Output of a DFT surrogate for known or invented materials:

the Sb2S3(101) [Pnma]/AlGaAs2(100) [P-4m2] [zincblende (110)] heterojunction was studied in ML-r²SCAN+rVV10 with HSE06 band edges, where its Ev(Sb2S3) - Ev(AlGaAs2) equals -0.87 eV.

F-43m GaSb(100) on R-3c Al2O3(01-12), fit 2 was studied in ML-r²SCAN+rVV10 with HSE06 band edges, where its Ev(GaSb) - Ev(Al2O3) equals 4.65 eV.

Within ML-r²SCAN+rVV10 with HSE06 band edges, the MoTe2(0001) [P6_3/mmc]/CrN(100) [Fm-3m] heterojunction is found to have an Ev(MoTe2) - Ev(CrN) of -0.04 eV.

the HfO2(10-1) [P2_1/c]/CuInSe2(110) [I-42d] heterojunction was studied in ML-r²SCAN+rVV10 with HSE06 band edges, where its Ev(HfO2) - Ev(CuInSe2) equals -2.68 eV.

Within ML-r²SCAN+rVV10 with HSE06 band edges, Cmcm Sr2Ta2O7(010) on P4/nmm TmOI(001) (remark: 4f levels left out) is found to have an Ev(Sr2Ta2O7) - Ev(TmOI) of -0.79 eV.

the MgS(100) [Fm-3m]/AgLaOS(001) [P4/nmm] heterojunction was studied in ML-r²SCAN+rVV10 with HSE06 band edges, where its Ev(MgS) - Ev(AgLaOS) equals -1.49 eV.

Within ML-r²SCAN+rVV10 with HSE06 band edges, the B(11-20) [R-3m]/Ca4P2O(101) [I4/mmm] heterojunction is found to have an Ev(B) - Ev(Ca4P2O) of 1.29 eV.

the Si2N2O(110) [Cmc2_1]/AgAlSe2(103) [I-42d] heterojunction was studied in ML-r²SCAN+rVV10 with HSE06 band edges, where its Ev(Si2N2O) - Ev(AgAlSe2) equals -1.51 eV.

Within ML-r²SCAN+rVV10 with HSE06 band edges, F-43m BP(110) on P4/nmm BiOI(001) is found to have an Ev(BP) - Ev(BiOI) of 1.03 eV.

Within ML-r²SCAN+rVV10 with HSE06 band edges, the Cs2O(10-14) [R-3m]/GaP(110) [F-43m] heterojunction is found to have an Ev(Cs2O) - Ev(GaP) of 0.77 eV.

the ThSiO4(110) [I4_1/amd]/MoSe2(0001) [P6_3/mmc] heterojunction was studied in ML-r²SCAN+rVV10 with HSE06 band edges, where its Ev(ThSiO4) - Ev(MoSe2) equals -3.18 eV.

Within ML-r²SCAN+rVV10 with HSE06 band edges, I41/amd TiO2(101) on P63mc CdSe(10-10) is found to have an Ev(TiO2) - Ev(CdSe) of -2.51 eV.

the BaTe(100) [Fm-3m]/Rb2Se3(010) [Cmc2_1] heterojunction was studied in ML-r²SCAN+rVV10 with HSE06 band edges, where its Ev(BaTe) - Ev(Rb2Se3) equals 0.32 eV.

Within ML-r²SCAN+rVV10 with HSE06 band edges, the La3TaO7(001) [Cmcm]/Cs2SnCl6(111) [Fm-3m] heterojunction is found to have an Ev(La3TaO7) - Ev(Cs2SnCl6) of 2.15 eV.

the BeO2H2(011) [P2_12_12_1]/GaAs(110) [F-43m] heterojunction, coincidence cell 4 was studied in ML-r²SCAN+rVV10 with HSE06 band edges, where its Ev(BeO2H2) - Ev(GaAs) equals -4.25 eV.

Within ML-r²SCAN+rVV10 with HSE06 band edges, P-3m1 Ag2BaS2(10-11) on Fm-3m Rb2Se(111) is found to have an Ev(Ag2BaS2) - Ev(Rb2Se) of 0.26 eV.

the RbCaF3(100) [Pm-3m]/KBr(100) [Fm-3m] heterojunction, coincidence cell 2 was studied in ML-r²SCAN+rVV10 with HSE06 band edges, where its Ev(RbCaF3) - Ev(KBr) equals -2.62 eV.

Within ML-r²SCAN+rVV10 with HSE06 band edges, R-3m Sb2Te2Se(0001) on F-43m GaN(110) is found to have an Ev(Sb2Te2Se) - Ev(GaN) of 1.34 eV.

Within ML-r²SCAN+rVV10 with HSE06 band edges, the Gd3Ga5O12(110) [Ia-3d]/CdTe(110) [F-43m] heterojunction (remark: 4f levels left out) is found to have an Ev(Gd3Ga5O12) - Ev(CdTe) of -2.26 eV.

P4mm PbTiO3(100) on I4122 CdAs2(110) was studied in ML-r²SCAN+rVV10 with HSE06 band edges, where its Ev(PbTiO3) - Ev(CdAs2) equals -1.71 eV.

Within ML-r²SCAN+rVV10 with HSE06 band edges, P63/mmc BN(0001) on Cmcm Sr2Ta2O7(010) is found to have an Ev(BN) - Ev(Sr2Ta2O7) of 0.81 eV.

Pm-3m CsAu(110) on I-43d Bi4Ge3O12(110) was studied in ML-r²SCAN+rVV10 with HSE06 band edges, where its Ev(CsAu) - Ev(Bi4Ge3O12) equals 2.38 eV.

Within ML-r²SCAN+rVV10 with HSE06 band edges, the CaSO4(100) [Cmcm]/ZrGeTe4(010) [Cmc2_1] heterojunction is found to have an Ev(CaSO4) - Ev(ZrGeTe4) of -3.95 eV.

the Ba3P4(010) [Fdd2]/BaTiO3(110) [P4mm] heterojunction was studied in ML-r²SCAN+rVV10 with HSE06 band edges, where its Ev(Ba3P4) - Ev(BaTiO3) equals 2.98 eV.

Within ML-r²SCAN+rVV10 with HSE06 band edges, the ZnSe(111)B [F-43m]/Na2O(111) [Fm-3m] heterojunction, coincidence cell 3 is found to have an Ev(ZnSe) - Ev(Na2O) of 0.33 eV.

I222 Ag2BaSnS4(100) on Fm-3m LiBr(110), fit 3 was studied in ML-r²SCAN+rVV10 with HSE06 band edges, where its Ev(Ag2BaSnS4) - Ev(LiBr) equals 2.33 eV.

the YScO3(100) [Pnma]/Cu3NbSe4(110) [P-43m] heterojunction was studied in ML-r²SCAN+rVV10 with HSE06 band edges, where its Ev(YScO3) - Ev(Cu3NbSe4) equals -1.94 eV.

the SiC(110) [F-43m]/GaAs(110) [F-43m] heterojunction was studied in ML-r²SCAN+rVV10 with HSE06 band edges, where its Ev(SiC) - Ev(GaAs) equals -1.14 eV.

Within ML-r²SCAN+rVV10 with HSE06 band edges, the CaS(100) [Fm-3m]/CsPbCl3(110) [Pm-3m] heterojunction, coincidence cell 2 is found to have an Ev(CaS) - Ev(CsPbCl3) of -0.24 eV.

Within ML-r²SCAN+rVV10 with HSE06 band edges, Fm-3m SrF2(111) on P63mc PbI2(0001) [4H polytype], fit 2 is found to have an Ev(SrF2) - Ev(PbI2) of -2.83 eV.

Within ML-r²SCAN+rVV10 with HSE06 band edges, the ZrS3(001) [P2_1/m]/Ca2Ta2O7(110) [Fd-3m] heterojunction is found to have an Ev(ZrS3) - Ev(Ca2Ta2O7) of -0.87 eV.

Within ML-r²SCAN+rVV10 with HSE06 band edges, Fm-3m KF(100) on Fm-3m KBr(100) is found to have an Ev(KF) - Ev(KBr) of -1.84 eV.